Neither calculated nor measured, every value below is a machine-learned model's estimate of what the named method would find. Some random noise has been added.

Our ML-estimated HSE06 estimate of the pair binding strength (energy by which the neutral pair lies below its separate neutral constituents) for Ga2O3 with the Fe-on-Ga substitution sitting right next to an extra Zr atom between lattice sites is 2.21 eV.
For one B atom in an interstitial position with the Br-on-O substitution as its nearest neighbour in hexagonal La2O3, the ML-estimated HSE06 pair binding energy (neutral charge states, negative if unbound) is -0.57 eV.
Our ML-estimated HSE06 estimate of the interstitial trapping energy for one Hf atom in an interstitial position held at a complex of one vacancy and three In on adjoining lattice sites in germanium (remark: all defects neutral) is 1.6 eV.
Turning to the nearest-neighbour pair of an added Li atom on top of the layer and the F-on-S substitution in monolayer MoS2, the ML-estimated HSE06 binding energy (energy released when two neutral defects form a neutral pair) amounts to 1.3 eV.
For the best-site segregation energy for the Rh2Si (Co2Si type)/Si(111) heterointerface hosting one Zn atom in place of a host Si atom (remark: an idealized interface), the ML-estimated r2SCAN value is -2.6 eV.
ML-estimated r2SCAN puts the relaxed work of separation (cost per unit area of detaching the film, with the impurity on the more favourable face) for the TiN(001)-on-rock salt-type TaN(110) interface carrying a sheet density of 1.8e14 O atoms per cm² (remark: not checked against measurements) at 1.20 J/m².
In this work, the pairwise binding energy for a defect pair in Si with P on the Si sublattice next to Co at an interstitial site (remark: all defects neutral) at the ML-estimated HSE06 level is 0.8 eV.
The ML-estimated HSE06 functional places the neutral complex binding energy for tetragonal SrTiO3 containing Ag at an interstitial site and a single Pd interstitial as nearest neighbours at about 0.5 eV.
The value we adopt for the ML-estimated HSE06 pair binding energy (neutral charge states, negative if unbound) of interstitial Zr with a single Sn atom replacing Si as its nearest neighbour in hafnon, HfSiO4 is 2.8 eV.
In the ML-estimated HSE06 description of an extra B atom between lattice sites immediately neighbouring the Pd_i defect in α-quartz SiO2, the binding energy (cost of moving the two defects far apart, all species neutral) is 3.7 eV.
The value we adopt for the ML-estimated r2SCAN bulk-to-interface segregation energy of an extra Zn atom between lattice sites at an interface site in the PtSn4 (relaxed from COD 1522862)/Si(110) stack (remark: an idealized interface) is -1.9 eV.
The ML-estimated r2SCAN+rVV10 number for the interfacial work of separation (both surfaces relaxed, impurity retained by the one that binds it more strongly) of Au(001) deposited over an amount of Cl equivalent to 2/3 ML on zircon-type HfSiO4(100) (remark: this method failed a lab check: a work of adhesion's change between two substrates) is 0.4 J/m².
For S on the Ge sublattice adjacent to one F atom in an interstitial position in germanium, the neutral complex binding energy at the ML-estimated HSE06 level of theory is 1.4 eV.
The short answer is that the ML-estimated r2SCAN interface segregation energy (lowest-energy interface site minus semiconductor bulk site) for one N atom in place of a host Si atom at the boundary between Si(001) and a film of amorphous In0.9P0.1O1.6 (remark: an idealized interface; a learned potential made the glass) is -2.23 eV.
Note that the ML-estimated HSE06 pair binding energy for a defect pair in SiGe, ordered as zinc blende (the real alloy is random) with Zn on the Si sublattice next to Nb at an interstitial site (remark: all defects neutral) is 1.7 eV.
Estimated pair stabilization energy (energy saved by combining two neutral defects into a neutral complex) for the nearest-neighbour configuration of vanadium at a site normally held by Ge and one Hf atom in place of a host Si atom in SiGe, ordered as zinc blende (the real alloy is random) (ML-estimated HSE06): about 1.47 eV.
Method: ML-estimated HSE06; property: pair binding strength (energy by which the neutral pair lies below its separate neutral constituents); structure: the first-neighbour pair formed by a single Sb atom replacing Si and an interstitial Fe atom in SiGe, ordered as zinc blende (the real alloy is random); value: 0.3 eV.
